Predictions of a model fitted to DFT (not first-principles results).

an ML model of an optimally tuned hybrid with spin-orbit coupling gives CsBaBiTeO6 (P42/mmc, #131) an estimated E_g of 2.6 eV.
an ML model of a dielectric-dependent hybrid with spin–orbit coupling gives the interface of β-Al1.25In0.5Ga0.25O3 with β-Ga2O3 (substrate: β-Al0.75In0.25GaO3(001)) (remark: this method failed a lab check) a conduction band step from the first layer to the second layer of -0.4 eV.
ML-r²SCAN gives Ce3AgSiS7 (P63, #173) (absolute temperature 300 K) an isotopically pure lattice thermal conductivity of 1.9 W m⁻¹ K⁻¹.
ML-r2SCAN with HSE06 band edges predicts that a nitrogen monovacancy in Ba2VN3 (C2/c, #15) (under the most favorable growth conditions for the defect) (remark: further charges may be stable) has a defect formation energy at mid-gap of -0.2 eV.